Predictions of a model fitted to DFT

CaMg₂As₂(0001)/ThS₂(001) heterostructure by ML-r2SCAN+rVV10 with HSE06 band edges -> VBO (CaMg₂As₂ − ThS₂) 0.8 eV